Values estimated by a neural network for known or invented materials (not simulated directly):

| formula | space group | system | theory | remark | result |
|---|---|---|---|---|---|
| Nb3Al2H5W4 | P4/mmm | - | ML-DFT-r2SCAN | - | bulk modulus 209 GPa |
| ZnSnAsP | I2$_1$2$_1$2$_1$ | Pm atom occupying a Sn lattice site (Pm$_{Sn}$) | ML-r2SCAN with HSE06 band edges | further charges may be stable; 4f levels left out | ε(+1/0) − E$_v$ 0.04 eV |
| Ge | P6$_3$/mmc | (11-23)-oriented surface | ML-DFT-r2SCAN | - | γ$_{surf}$ 1.17 J/m² |
| Ne$_2$Ti$_2$Fe$_3$As$_2$P$_4$ | P-1 | (11-1)-oriented surface | ML-DFT-r2SCAN | - | γ$_{surf}$ 1.00 J/m² |
| amorphous As$_{0.48}$Se$_{0.31}$S$_{0.17}$Si$_{0.04}$ | - | - | ML-r2SCAN+D3 | a learned potential made the glass | predicted bandgap without tail states 1.73 eV |
| Pc Ag$_2$ZnSiS$_4$(010) covered by R-3 ScCl$_3$(0001) | - | - | ML-r2SCAN+rVV10 with HSE06 band edges | - | valence-band offset (film minus the substrate) -2.23 eV |
| Ba12Al14O33 | P1 | - | ML-PBE0 | without LO-TO splitting | maximum zone-center phonon frequency (no LO-TO splitting) 917 cm-1 |
| Y$_2$O$_3$ | Pnma | La atom occupying an Y lattice site (La$_{Y}$) | ML-r2SCAN with HSE06 band edges | further charges may be stable | ε(+1/0) − E$_v$ 0.57 eV |
| Y3Mn4PdPt13Rh2 | C2/m | - | ML-DFT-r2SCAN | - | heat of formation -0.75 eV atom⁻¹ |
| LaZn$_3$ | Pm-3m | - | ML-DFT-r2SCAN | - | predicted energy band gap 0.00 eV |
| HgZn2Be3Te6 | Pmc21 | - | ML-DFT-r2SCAN | - | electron band mass 0.42 m_0 |
| La$_3$TiSe$_6$ | Cmc2$_1$ | - | ML-r2SCAN+rVV10 | - | bulk modulus 52 GPa |
| Ag$_6$SbF$_{12}$ | R-3 | - | ML-r2SCAN+rVV10 | - | ħω_p 0.54 eV |
| Cd$_3$V$_2$O$_8$ | P2$_1$/c | - | ML-PBEsol+U | without LO-TO splitting | maximum zone-center phonon frequency (no LO-TO splitting) 899 cm-1 |
| In3Ta on amorphous SiO2 | - | - | ML-DFT-r2SCAN | a learned potential made the glass; this method failed a lab check | effective work function 4.16 eV |
| amorphous As15Ge15Si5Te65 | - | - | an ML model of a learned potential | - | mass density 5.15 g cm⁻³ |
| YZrAlCoC | P6$_3$mc | neutral vacancy on the Zr sublattice (V$_{Zr}$), Zr-rich conditions | ML-r2SCAN+rVV10 | - | defect formation energy 4.73 eV |
| bilayer LuI3 | - | - | ML-r2SCAN+rVV10 | this method failed a lab check | separation work 0.185 J/m² |
| Mg in Ti at 400 K | - | - | ML-DFT-r2SCAN | - | Gibbs energy of GB segregation -0.17 eV |
| Pmc2$_1$ ScAlN$_2$(010) [wurtzite (10-10)] covered by Pnnm CaCl$_2$(010) | - | - | ML-r2SCAN+rVV10 with HSE06 band edges | - | valence-band offset (film minus the substrate) -2.33 eV |
| Ti3TaGe2C2 | P3m1 | - | ML-DFT-r2SCAN | - | ħω_p 4.53 eV |
| AgZn2BiS4 | I-42m | - | ML-DFT-r2SCAN | - | predicted energy band gap 1.34 eV |
| amorphous Si40Zr30Al16Ti14 oxide | - | - | ML-r2SCAN with HSE06's shift | a learned potential made the glass; this method failed a lab check | predicted Tauc optical gap 4.58 eV |
| Ba$_2$La$_4$Ca$_3$ | Fmmm | - | ML-DFT-r2SCAN | - | ħω_p 1.62 eV |
| β-(Al$_{0.25}$Ga$_{0.75}$)$_2$O$_3$–β-AlIn$_{0.5}$Ga$_{0.5}$O$_3$ heterointerface grown on β-Al$_{1.25}$In$_{0.25}$Ga$_{0.5}$O$_3$(010) | - | - | an ML model of a dielectric-dependent hybrid + spin-orbit coupling | this method failed a lab check | valence-band offset (first layer minus the second layer) 0.08 eV |
| BaLaAg$_5$Al$_5$ | Amm2 | - | ML-DFT-r2SCAN | - | predicted energy band gap 0.00 eV |
| Sr$_4$GeS$_5$ | I4 | (001)-oriented surface | ML-r2SCAN+rVV10 | - | γ$_{surf}$ 0.50 J/m² |
| PbGeO$_4$ | Cmmm | - | ML-DFT-r2SCAN | - | Tr(κ$_L$)/3 of the isotopically pure material at 300 K (BTE, r2SCAN functional) 15.5 W/(m K) |
| CsHgGaS$_3$ | C2/c | - | ML-DFT-HSE06 | - | predicted energy band gap 2.82 eV |
| Fm-3m NdTe(100)/P-3m1 MgI$_2$(0001) | - | - | ML-r2SCAN+rVV10 with HSE06 band edges | this method failed a lab check; 4f levels left out | barrier height Φ$_{Bn}$ 0.25 eV |
| ordered BaZnSi$_{0.5}$Ge$_{0.5}$S$_4$ | Ccc2 | vacancy on the Ba sublattice (V$_{Ba}$), Δμ at the growth limit of lowest defect ΔH$_f$ | ML-r2SCAN+rVV10 with HSE06 band edges | further charges may be stable | formation energy for E$_F$ in the middle of the band gap 1.12 eV |
| amorphous silicon hafnium oxynitride (Si$_{0.73}$Hf$_{0.27}$O$_{0.819}$N$_{0.787}$) | - | - | ML-r2SCAN with HSE06's shift | a learned potential made the glass; this method failed a lab check | predicted Tauc optical gap 4.14 eV |